Surrogate-model predictions

- TiN(001) on B-ended MoB2(0001) (rhombohedral MoB2 structure): estimated r2SCAN+rVV10 (remark: this method has passed no lab check, and failed one on pairs that react) interfacial work of separation 2.24 J m⁻²
- TiN (001) on top of B-ended aluminium diboride-type ZrB2 (0001): estimated r2SCAN+rVV10 (remark: this method has passed no lab check, and failed one on pairs that react) interfacial work of separation 2.79 J m⁻²
- Fm-3m Al(111) on Fm-3m SrCl2(110): estimated r2SCAN+rVV10 (remark: this method failed a lab check: work of separation) interfacial work of separation 0.31 J m⁻²
- RuAl (110) on top of tugarinovite-type MoO2 (−101): estimated r2SCAN+rVV10 (remark: this method has passed no lab check, and failed one on pairs that react) interfacial work of separation 1.92 J m⁻²
- Pna21 CdP2(100) on Cmc21 Ca3Ti2O7(110): estimated r2SCAN+rVV10 interfacial work of separation 0.82 J m⁻²
- LaCd (110)/TmOI (001) interface: estimated r2SCAN+rVV10 (remark: this method failed a lab check: work of separation) interfacial work of separation 0.87 J m⁻²
- NbTe4 (111)/V (100) interface: estimated r2SCAN+rVV10 interfacial work of separation 3.13 J m⁻²
- I4/mmm NbPd3(001) on Fd-3m MgIn2S4(100): estimated r2SCAN+rVV10 (remark: this method failed a lab check: work of separation) interfacial work of separation 2.34 J m⁻²
- CoSn2 (101)/CaGeN2 (110) interface: estimated r2SCAN+rVV10 (remark: this method failed a lab check: work of separation) interfacial work of separation 1.12 J m⁻²
- Cmcm NiB(010) on Pm-3m ErMg(111): estimated r2SCAN+rVV10 interfacial work of separation 3.03 J m⁻²
- Mg (0001)/ScRh3 (110) interface: estimated r2SCAN+rVV10 interfacial work of separation 3.29 J m⁻²
- Pb (001) on top of wurtzite-type BeO (11−20): estimated r2SCAN+rVV10 (remark: this method failed a lab check: a work of adhesion's change between two substrates) interfacial work of separation 0.35 J m⁻²
- PtGe (011)/V (111) interface: estimated r2SCAN+rVV10 interfacial work of separation 4.11 J m⁻²
- MgTe2 (100)/FeSe2 (010) interface: estimated r2SCAN+rVV10 interfacial work of separation 0.43 J m⁻²
- Fm-3m Co(110) on Pnma Cr3C2(001): estimated r2SCAN+rVV10 interfacial work of separation 4.81 J m⁻²
- YB2 (11-20)/PtSn (10-11) interface: estimated r2SCAN+rVV10 interfacial work of separation 2.98 J m⁻²